# Predictions of a model fitted to DFT for real and hypothetical materials

[ML-r2SCAN+rVV10 shifted to the HSE06 gap] Sn(HPO3)2 (P-3m1, No. 164): estimated absorption threshold measured from the band-gap energy = 0.659 eV
[ML-r2SCAN+rVV10 shifted to the HSE06 gap] C9H10NO12Tb (P-1, No. 2) (remark: 4f levels left out): estimated absorption threshold measured from the band-gap energy = 0.073 eV